Neural-network predictions for known or invented materials (not calculations):

When copper iron gallium telluride (CuFe$_{2}$GaTe$_{4}$) [I-42m] is calculated with ML-r2SCAN+rVV10, the mean lattice thermal conductivity with one isotope of each element at 300 K by the Boltzmann equation in r2SCAN is 9 W/(m K).